Machine-learning estimates for real and hypothetical materials (not calculations):

With ML-r2SCAN+U and HSE06, we obtain for orthorhombic O7Sr3V2 in Cmc21 a largest longitudinal d of 10.3 pC/N.

With ML-r²SCAN, we obtain for Zn2BTiSi2O9F in P1 a largest longitudinal d of 3.6 pC/N.

With ML-r²SCAN, we obtain for LiHgPO4 in P-421m a largest longitudinal d of 2.2 pC/N.

Calculations on rhombohedral F6O6Pb3Sb4 in R3 with ML-r2SCAN+U and HSE06 yield a largest longitudinal d of 20.1 pC/N.

With ML-r2SCAN+rVV10 and r2SCAN, we obtain for hexagonal Mo2OS3 in P-6m2 a largest longitudinal d of 1.0 pC/N.

With ML-r²SCAN, we obtain for Y3AlP4 in I-42m a largest longitudinal d of 10.0 pC/N.

With ML-r²SCAN, we obtain for monoclinic Ag2MoO7Te in P21 a largest longitudinal d of 11.3 pC/N.

Calculations on rhombohedral Cr8Mn3S16Zn in R3m with ML-r²SCAN yield a largest longitudinal d of 1.2 pC/N.

Calculations on hexagonal Ca3CrS7Sn in P63 with ML-r2SCAN and HSE06 yield a largest longitudinal d of 12.6 pC/N.

With ML-r²SCAN, we obtain for AgMg2YO4 in I-42m a largest longitudinal d of 5.8 pC/N.

Calculations on hexagonal CuSe2Ta in P63mc with ML-r2SCAN+U+rVV10 and HSE06 yield a largest longitudinal d of 1.6 pC/N.

With ML-r²SCAN, we obtain for PtCO4 in I41md a largest longitudinal d of 1.5 pC/N.

Calculations on Cu2Cs2TeS3 in C2 with ML-r²SCAN yield a largest longitudinal d of 8.2 pC/N.

Calculations on Ca4TbO(BO3)3 in Cm with ML-r²SCAN yield a largest longitudinal d of 7.9 pC/N.

Calculations on tetragonal InO6TaTi in P42nm with ML-r2SCAN+U and HSE06 yield a largest longitudinal d of 3.0 pC/N.

Calculations on Y3InP4 in I-42m with ML-r²SCAN yield a largest longitudinal d of 4.4 pC/N.

With ML-r2SCAN+U and HSE06, we obtain for RaVSi4O11 in Pna21 a largest longitudinal d of 1.8 pC/N.

With ML-r²SCAN, we obtain for trigonal AlGeHSr in P3m1 a largest longitudinal d of 6.5 pC/N.

With ML-r2SCAN+U and HSE06, we obtain for monoclinic Mn2O14Si4SnSr2 in P21 a largest longitudinal d of 2.0 pC/N.

With ML-r²SCAN, we obtain for trigonal O14Sn2Sr3TaY3 in P321 a largest longitudinal d of 3.9 pC/N.

Calculations on orthorhombic Cu2NiS4Si in Pmn21 with ML-r²SCAN yield a largest longitudinal d of 2.5 pC/N.

With ML-r²SCAN, we obtain for orthorhombic Ge2N3Na in Cmc21 a largest longitudinal d of 3.1 pC/N.

Calculations on ZnIn2Se2S2 in C2 with ML-r²SCAN yield a largest longitudinal d of 5.2 pC/N.

With ML-r²SCAN, we obtain for tetragonal AlGeO6Sb in P42nm a largest longitudinal d of 0.0 pC/N.

Calculations on Hf2Ni2AlSb in I-42d with ML-r²SCAN yield a largest longitudinal d of 1.5 pC/N.

Calculations on monoclinic Ag2CdGeSe2Te2 in C2 with ML-r2SCAN+rVV10 and r2SCAN yield a largest longitudinal d of 5.9 pC/N.

With ML-r2SCAN and HSE06, we obtain for Lu13Tb3O24 in C2 a largest longitudinal d of 0.2 pC/N.

With ML-r²SCAN, we obtain for rhombohedral AgBTe2 in R3c a largest longitudinal d of 10.2 pC/N.

With ML-r2SCAN+U and HSE06, we obtain for orthorhombic MnOSSi in Pca21 a largest longitudinal d of 8.5 pC/N.

With ML-r²SCAN, we obtain for tetragonal ordered In0.75Al0.25P in I-42m a largest longitudinal d of 0.3 pC/N.

With ML-r2SCAN+rVV10 and r2SCAN, we obtain for orthorhombic BeCd2MgSe4 in Imm2 a largest longitudinal d of 3.5 pC/N.

Calculations on tetragonal Ca2NPRa2Te in I4mm with ML-r²SCAN yield a largest longitudinal d of 6.5 pC/N.